# Properties predicted by machine learning for known or invented materials (not simulated directly)

## Ti-Ba-Zn compound Ti2Ba3Zn (#194)
ML-r²SCAN results
C44: 8 GPa

## Mg3Pa2Ni9Ge10 (magnesium protactinium nickel germanide) (#191)
ML-r²SCAN results
C44: 52 GPa

## MgSc2HfS6 (magnesium scandium hafnium sulfide) (#146)
ML-r²SCAN results
C44: 41 GPa

## As7 Mn2 Te5 Zn3 (#129)
ML-r2SCAN+rVV10 results
C44: 20 GPa

## NbZnGe (P42/nbc)
ML-r²SCAN results
C44: 75 GPa

## Y5Si3N (I4/mcm)
ML-r²SCAN results
C44: 55 GPa

## N1 Si2 (#59)
ML-r²SCAN results
C44: 63 GPa

## Sr2AuGa7 (P-4m2)
ML-r²SCAN results
C44: 30 GPa